{"compound": "ordered MoSe1.5S0.5", "space_group": "P-43n, No. 218", "system": "vacant sulfur site, in the growth that favours it most", "method": "ML-r2SCAN+rVV10 with HSE06 band edges", "remark": "further charges may be stable", "formation energy with Fermi level in mid gap [eV]": 2.10}
{"compound": "La3Mo4O16F", "space_group": "P-1", "system": "Sc on La's site, in the growth that favours it most", "method": "ML-r2SCAN with HSE06 band edges", "remark": "further charges may be stable", "formation energy with Fermi level in mid gap [eV]": 1.16}